A fitted model's guesses for possibly hypothetical materials.

ML-r²SCAN run on Ca14MoRh7N15 (Fmm2, No. 42) finished: heat of formation = -0.9 eV/atom
ML-r²SCAN run on BaYbTlS3 (C2/m) finished: heat of formation = -1.8 eV/atom
ML-r²SCAN run on Na2BaCuV2S8 (C2/c, No. 15) finished: heat of formation = -1.2 eV/atom
ML-r²SCAN run on Ba2Cu5In5 (Amm2, No. 38) finished: heat of formation = -0.2 eV/atom
ML-r2SCAN+rVV10 run on NdGaBi2 (I4122) finished: heat of formation = -0.6 eV/atom
ML-r2SCAN+rVV10 run on BiBr3 (bismuth(III) bromide) (C2/m, No. 12) finished: heat of formation = -0.8 eV/atom
ML-r²SCAN run on CaCu2Mn2 (I4/mmm, No. 139) finished: heat of formation = 0.0 eV/atom
ML-r²SCAN run on ZrCu6Pd5 (C2/m, No. 12) finished: heat of formation = -0.3 eV/atom
ML-r²SCAN run on Zr4V5Mo3 (P-6m2, No. 187) finished: heat of formation = 0.0 eV/atom
ML-r²SCAN run on SrNi2Al9 (I41/amd, No. 141) finished: heat of formation = -0.3 eV/atom
ML-r²SCAN run on PtCu2Al2 (C2/m, No. 12) finished: heat of formation = -0.5 eV/atom
ML-r2SCAN+rVV10 run on Ta3Nb3Tc3Ge8As19 (P-3) finished: heat of formation = -0.3 eV/atom